crystal; space group; case; method; formation energy E_f [eV]
Pr5IrPtO12; P1; V_Ir^0, under iridium-rich conditions; ML-r2SCAN; 5.3
MgGa4Al6O16; C2; V_O^0, under oxygen-rich conditions; ML-r2SCAN; 5.5
La6Sn3N2; I4/mmm; V_N^0, under nitrogen-rich conditions; ML-r2SCAN; 3.1
La2Rh2Ga; C2/c; V_Ga^0, under gallium-rich conditions; ML-r2SCAN; 2.5